Estimates for ideal, clean interfaces

crystal	functional	remark	work of separation [J/m²]
NiAl(110)/PbI2(0001) [4H polytype]	ML-predicted r2SCAN+rVV10	this method failed a lab check: work of separation	0.3
TiS3(001)/cubic SrZrO3(110)	ML-predicted r2SCAN+rVV10	-	0.5
hexagonal YSi2(11-20)/Y4C5(100)	ML-predicted r2SCAN+rVV10	-	1.2
Al(110)/Ca(100)	ML-predicted r2SCAN+rVV10	-	1.8
Fm-3m Rh(100) on Im-3m Ta(110)	ML-predicted r2SCAN+rVV10	-	6.6
PtSi(100)/RbHoS2(11-20)	ML-predicted r2SCAN+rVV10	this method failed a lab check: work of separation	1.3
Cmcm CaAg(010) on P63/mmc MoTe2(0001)	ML-predicted r2SCAN+rVV10	this method failed a lab check: work of separation	0.8
BaMoO3(100)/Ba2PdF6(100)	ML-predicted r2SCAN+rVV10	this method failed a lab check: work of separation	1.5
Co(0001) coating on rock salt-type LiCl(110)	ML-predicted r2SCAN+rVV10	this method failed a lab check: a work of adhesion's change between two substrates	0.6
NbRh3(110)/Cd(10-11)	ML-predicted r2SCAN+rVV10	-	3.3
Ti2GaC(0001)/Ti5Se4(110)	ML-predicted r2SCAN+rVV10	-	2.6
A15 W(110)/BaF2(110)	ML-predicted r2SCAN+rVV10	this method failed a lab check: work of separation	0.8
MgCu2(111)/AgInSe2(110)	ML-predicted r2SCAN+rVV10	this method failed a lab check: work of separation	1.5
W2C(010)/TbHg(110)	ML-predicted r2SCAN+rVV10	-	3.6
Ta4AlC3(0001)/TiTc(100)	ML-predicted r2SCAN+rVV10	-	5.3
R-3c GaF3(0001) on P-3m1 CaMg2Sb2(0001)	ML-predicted r2SCAN+rVV10	-	2.2
Ta2B(101)/ZrGe2(001)	ML-predicted r2SCAN+rVV10	-	3.4
rhombohedral Al2O3(0001)/Cs2O(0001)	ML-predicted r2SCAN+rVV10	-	1.2
tetragonal MoO2(100)/TaN(10-10) [P-6m2]	ML-predicted r2SCAN+rVV10	-	1.4
LaCuO3(11-20)/YF3(010)	ML-predicted r2SCAN+rVV10	this method failed a lab check: work of separation	0.9
ZnTe(111)A/BaAgP(0001)	ML-predicted r2SCAN+rVV10	-	0.5
P4/mmm NbRu(101) on P63/mmc TiSe(10-10)	ML-predicted r2SCAN+rVV10	-	2.5
Pnma Ir2Si(010) on Cmcm ScGe(010)	ML-predicted r2SCAN+rVV10	-	3.2
ScNiSb(110)/MgWO4(110)	ML-predicted r2SCAN+rVV10	-	1
Ni3C(10-14)/NbC(100)	ML-predicted r2SCAN+rVV10	-	3.3
LaSeF(10-14)/SrF2(110)	ML-predicted r2SCAN+rVV10	-	0.9
Pm-3m TbZn(100) on Pnma Ir2Si(010)	ML-predicted r2SCAN+rVV10	-	4.3
PrMg2(100)/Pt6Si5(001)	ML-predicted r2SCAN+rVV10	-	3.4
TaN(10-10) [P-62m]/Ru2B3(10-11)	ML-predicted r2SCAN+rVV10	-	4.2
I41/amd MoB(001) on P21/c NdS2(100)	ML-predicted r2SCAN+rVV10	this method failed a lab check: work of separation	1.5
CsICl2(10-11)/CuInSe2(101)	ML-predicted r2SCAN+rVV10	-	0.7
Os(10-10)/TaB(111)	ML-predicted r2SCAN+rVV10	-	5.9